Surrogate-model predictions

Q: What does ML-predicted r2SCAN+rVV10 give for the β-gallia-type Al2O3(100)/CoAl(110) interface (remark: this method failed a lab check: a work of adhesion's change between two substrates)?
A: The W_sep is 0.5 J m-2.

Task: estimate the ML-predicted r2SCAN+rVV10 result for cubic TiW(100) [bcc (100)] on top of rhombohedral SrNiF6(11-20) (remark: this method failed a lab check: work of separation).
Answer: W_sep 5.24 J m-2